Estimates, from a fitted model

For each compound: ML-estimated bulk modulus B [GPa]; ML-estimated Debye temperature θ_D [K]
Ir0.93Co0.07O2, 293 430
Gd2.925Ba0.0648Sr0.0162Mg0.069Al1.9Si3O12, 165 580
Dy3Mn2Ge2B3O15, 162 520
Cu2Te3Se3, 45.7 200
BaSe2O6, 30.0 220
Nb2Al17, 94 470
ZrGe, 130 420
Ta0.02W0.98B, 370 550
Ta5C6, 326 590
CePbS2Cl, 52 220
Co4Sb2O9, 169 470
ScPPt, 170 340
Si3Ni2O8, 136 660
Lu1.9In0.1O3, 157 390
orthorhombic In0.3Co0.7O2H [No. 31], 146 510
CsAl3 [C2/m], 32.3 260
Ti3Ga1.1C1.3Sn0.5, 145 550
YbMn2P2, 73 330
YFeAu4, 134 200
orthorhombic Ta0.33W0.67B [No. 63], 336 550
trigonal BaFe2Sb2 [No. 164], 56 240
Co(IO3)3, 35.0 250
Rb(FeSb3)4, 83 280
Ti3AlCAu, 167 420
LuH7C6IN2O3, 14.2 230
CsCr3O6F7, 15.4 210
K0.71Li1.29MgC2O6, 59 520
Co2SeI2 [I4/mmm], 21.1 150
Dy2TiZrO7, 178 510
Pd0.2S0.8, 17.4 200
PrAlCo, 70 270
PdBAsO5, 71 410